ErScS3 (Pnma) by an ML model of an optimally tuned hybrid with spin-orbit coupling (remark: 4f levels left out) → estimated band gap 3.08 eV
BaCuAlSi2S7 (P4/nmm, No. 129) by ML-r2SCAN → shear modulus 17.0 GPa
MgIn2Ni6Pd3 (Pmmn) by ML-r2SCAN → estimated band gap 0.00 eV
SrxPb1−xZrO3 (x = 0.5)/PbSnO3 heterostructure, (001) orientation, at the in-plane lattice constant of SrHfO3 by an ML model of a dielectric-dependent hybrid + SOC (remark: this method failed a lab check) → hole barrier from the first layer into the second 0.34 eV
Ag3In on Si(111) by ML-r2SCAN → interface energy 0.71 J/m²
In2As2OsSe4 (P1, No. 1) by ML-r2SCAN → mean linear thermal expansion at 300 K 8.1 ppm/K
RbV7O16 (P1, No. 1) by ML-r2SCAN (remark: without LO-TO splitting) → highest zone-center phonon 1000 cm-1
MoBC (P63mc, No. 186) by ML-r2SCAN → formation energy -0.12 eV/atom
glassy arsenic-tellurium-selenium (16 at.% As, 29 at.% Te and 55 at.% Se) by ML-r2SCAN+D3 (remark: a learned potential made the glass) → formation energy 0.04 eV/atom
amorphous Ge62Sn28Al10 oxide by ML-r2SCAN+rVV10 (remark: a learned potential made the glass) → Young's modulus 74 GPa
BaPb2S3 (Immm, No. 71) by ML-r2SCAN+rVV10 → formation energy -1.26 eV/atom
Hf4AcPN2 (P-6m2, No. 187) by ML-r2SCAN → estimated band gap 0.00 eV
Sc3ZrN4 (Pm-3m, No. 221) by ML-r2SCAN, from the Fermi surface → mean plasma frequency 4.96 eV
PbSnO3/Ba0.5Pb0.5ZrO3 on KTaO3(001) by an ML model of a dielectric-dependent hybrid + SOC (remark: this method failed a lab check) → hole barrier from the first layer into the second -0.21 eV
Ta2O5 (C2/c, No. 15) by ML-r2SCAN → electronic permittivity 5.06
VMnFe4(100) surface (P2/c, No. 13) by ML-r2SCAN → surface energy 2.40 J/m2
amorphous In30Ga26Al24Sn20 oxide by ML-r2SCAN (remark: a learned potential made the glass) → static dielectric constant 12.9
glassy Bi20.8Si11Al6O62.2 by ML-r2SCAN (remark: a learned potential made the glass) → static dielectric constant 15.9
monolayer α-In2Se3 (tetrahedral In down) on Zn(10-10) by ML-r2SCAN+rVV10 with HSE06 band edges (remark: this method failed a lab check) → electron barrier 0.24 eV
LaPd5 on Ga2AsP(001) by ML-r2SCAN → interface energy -0.15 J/m²
I-42d MgSiAs2(001) on I41/a NbO2(101) by ML-r2SCAN+rVV10 (remark: this method failed a lab check) → work of separation 1.36 J/m²
AgZnGaS3 (Cm, No. 8), zinc-on-silver antisite defect, growth conditions most conducive to defect formation by ML-r2SCAN+rVV10 with HSE06 band edges (remark: further charges may be stable) → formation energy with Fermi level in mid gap 0.29 eV
YPd4As2 (P42/mnm, No. 136) by ML-r2SCAN → plasma energy in r2SCAN 3.47 eV
RuTe2 (Pnnm, No. 58), substitutional iodine impurity at the tellurium site by ML-HSE06 (remark: further charges may be stable) → transition level above valence band (+1/0) 0.66 eV